Machine-learning estimates, not calculations

Compound; Theory; Remark; W_sep [J m⁻²]
hexagonal BaAg5 (0001)/hexagonal NdGa2 (10-11); ML-predicted r²SCAN+rVV10; -; 1.8
Al-terminated 211 MAX-type V2AlC (0001)/Zr (0001) interface; ML-predicted r²SCAN+rVV10; this method has passed no lab check, and failed one on pairs that react; 3.47
orthorhombic SrSi6N8 (100)/tetragonal SnO2 (100); ML-predicted r²SCAN+rVV10; -; 3.33
rhombohedral B13C2 (01-12)/cubic SrCl2 (111); ML-predicted r²SCAN+rVV10; this method failed a lab check: work of separation; 0.87
cubic SiGe (110)/orthorhombic SrGd2O4 (001); ML-predicted r²SCAN+rVV10; -; 1.35
orthorhombic SrZnO2 (100)/rhombohedral SrCN2 (01-12); ML-predicted r²SCAN+rVV10; -; 0.49
cubic TaIr3 (111)/cubic SrF2 (111); ML-predicted r²SCAN+rVV10; this method failed a lab check: work of separation; 0.73
rhombohedral Ni3C (01-12)/trigonal Ti3O (0001); ML-predicted r²SCAN+rVV10; -; 5.28
monoclinic NdSe2 (100)/cubic BaZrO3 (100); ML-predicted r²SCAN+rVV10; -; 0.98
pyrite CoS2 (100)/stannite-type Cu2CdSnTe4 (001); ML-predicted r²SCAN+rVV10; this method failed a lab check: work of separation; 0.54
Pmmn Cu3Al(001) on R32 Ni3Se2(10-11); ML-predicted r²SCAN+rVV10; -; 1.58
Fm-3m Al(100) on Cmcm CaTi2O4(010); ML-predicted r²SCAN+rVV10; -; 2.19